N7 Sc1 Y12 (space group #148) by ML-r²SCAN -> Young's modulus 124 GPa